* AuSr/a-HfO2: ML-r²SCAN (remark: a learned potential made the glass) work of adhesion W_ad for rigid separation 2.04 J/m2